Calculated results with some random noise added

Crystal, Symmetry, Case, Functional, Remark, Result
bixbyite In2O3, -, Ca substitutional on In (Ca_In), approximate HSE06, the host may rearrange around Ca_In(+1), (1+/0) donor level above the valence band 0.74 eV
baddeleyite (ZrO2), -, complex of a F interstitial and a Sc substitutional on Zr (F_i–Sc_Zr), approximate HSE06, Sc_Zr–F_i(0) can rearrange into a lower defect; the host may rearrange around Sc_Zr–F_i(0); Sc_Zr–F_i can rearrange into a lower defect, (0/2−) transition level above the valence band 1.49 eV
bixbyite Y2O3, -, complex of a vacancy on the Y sublattice and a F substitutional on O (V_Y–F_O), approximate HSE06, the host may rearrange around F_O–v_Y(+1), (1+/2−) transition level above the valence band 1.5 eV
rutile GeO2, "P42/mnm, No. 136", complex of a vacancy on the Ge sublattice and an As substitutional on Ge (V_Ge–As_Ge), approximate HSE06, As_Ge–v_Ge can rearrange into a lower defect, (2−/3−) triple acceptor level above the valence band 2.03 eV
4H-SiC, "P63mc, No. 186", complex of a F interstitial and antisite Si on the C sublattice (F_i–Si_C), approximate HSE06, -, complex binding energy for Si_C^0 + F_i^1- ⇌ (Si_C-F_i)^1- (energy cost of separating the pair) 0.1 eV
alpha-GaN, -, complex of a Li interstitial and a Ca substitutional on Ga (Li_i–Ca_Ga), approximate HSE06, -, complex binding energy for Fermi energy at mid-gap (energy cost of separating the pair) 0.41 eV
quartz (SiO2), "P3221, No. 154", complex of a vacancy on the Si sublattice and a S substitutional on O (V_Si–S_O), approximate HSE06, S_O(+2) may not be converged; the host may rearrange around S_O(+2), complex binding energy for Fermi energy at the valence band edge (energy cost of separating the pair) 13.01 eV
Cu2O, Pn-3m, Cl on O's site next to interstitial H, approximate HSE06, -, complex binding energy for Cl_O^1+ + H_i^1+ ⇌ (Cl_O-H_i)^2+ (energy cost of separating the pair) 0.15 eV
rocksalt MgO, -, "Au_i migration, q = -1", approximate r²SCAN, -, 3D migration energy barrier Em 1.1 eV
Si-I, -, complex of a Na interstitial and Ga at a substitutional site (Na_i–Ga_Si), approximate HSE06, -, complex binding energy for neutral pair from neutral constituents (energy cost of separating the pair) 2.2 eV
wurtzite AlN, -, complex of a Sc substitutional on Al and a Ca substitutional on Al (Sc_Al–Ca_Al), approximate HSE06, -, complex binding energy for Fermi energy at mid-gap (energy cost of separating the pair) 0.29 eV
zincblende CdTe, "F-43m, No. 216", complex of an As substitutional on Te and an As substitutional on Te (As_Te–As_Te), approximate HSE06, the host may rearrange around As_Te–As_Te(0), complex binding energy for neutral pair from neutral constituents (energy cost of separating the pair) 0.29 eV